Machine-learning estimates, not calculations

surrogate HSE06 gives F on O's site next to S on O's site in ferroelectric orthorhombic HfO2 an association energy for F_O(+1) + S_O(+2) → F_O–S_O(+3) of -0.08 eV.